In place of calculations or measurements, all entries below give a machine-learned model's estimate of what the named method would yield. Some random noise has been added.

According to estimated r2SCAN meta-GGA, the minimum segregation energy (interface minus semiconductor interior, at the most favourable site) for the vanadium interstitial placed at the amorphous Sc<sub>0.9</sub>Hf<sub>0.1</sub>O<sub>1.55</sub>-on-Si(001) interface (remark: an idealized interface; a learned potential made the glass) equals -0.3 eV.
For the solute segregation energy (energy with the dopant at its preferred interface site less that with it in the semiconductor) of interstitial titanium at the plane of contact between Pt and Si(110) (remark: an idealized interface), estimated r2SCAN meta-GGA yields -2.4 eV.
The short answer is that the estimated r2SCAN meta-GGA energy of segregation (dopant at the optimal interface site minus dopant in the semiconductor) for a single germanium atom replacing Si at an interface site in the Mo/Si(001) stack (remark: an idealized interface) is 0.3 eV.
Next is a Ca–Nb defect pair (CaGe–NbGe) in zinc-blende Si0.5Ge0.5 (modeled as an ordered alloy), where estimated HSE06 hybrid DFT puts the association energy (neutral pair from neutral constituents, energy released on pairing) at 1.9 eV.
When an interstitial vanadium atom at an interface site in the amorphous Al<sub>0.7</sub>Ca<sub>0.3</sub>O<sub>1.35</sub>/SiGe<sub>3</sub>(001) stack (remark: an idealized interface; a learned potential made the glass) is treated with estimated r2SCAN meta-GGA, the minimum segregation energy (interface minus semiconductor interior, at the most favourable site) is -2.8 eV.
For the Cd_Ge-In_Si complex in zinc blende GeSi (F-43m, an ordered alloy), the binding energy for neutral pair from neutral constituents (positive if bound) at the estimated HSE06 hybrid DFT level of theory is 0.4 eV.
